Rough figures, taken from calculations and perturbed at random.

Method: approximate r2SCAN; property: (-/2-) defect level above the top of the valence band; structure: a B monovacancy paired with C at the N position in hexagonal BN (remark: C_N–v_B can rearrange into a lower defect); value: about 3.3 eV.
Question: For Ti at the In position paired with C at the O position in cubic In<sub>2</sub>O<sub>3</sub> (remark: the host may rearrange around C_O–Ti_In(+5); C_O–Ti_In(+5) may not be converged), what is the metastable (6+/5+) defect level below the bottom of the conduction band in approximate HSE06? Answer: about 2.03 eV.
In this work, the (2+/+) defect level above the top of the valence band for C at the Si position paired with C at the N position in beta-Si<sub>3</sub>N<sub>4</sub> at the approximate HSE06 level is about 0.30 eV.
For Zn at the Al position paired with C at the O position in alpha-Al<sub>2</sub>O<sub>3</sub> (R-3c) (remark: C_O–Zn_Al(+5) may not be converged; C_O–Zn_Al(+3) has rearranged away from the named sites; the host may rearrange around C_O–Zn_Al(+5)), the (5+/3+) defect level above the top of the valence band at the approximate HSE06 level of theory is about 0.87 eV.
Result for a (11-22) Ru GB with C solute in interstitial void 1, approximate r2SCAN level, per-defect segregation energy: about -0.93 eV.
With exchange and correlation described by approximate PBE0, the (-/2-) defect level above the top of the valence band for Lu on Hf's site next to Ta on Hf's site in monoclinic HfO2 (P21/c) is 5.9 eV.
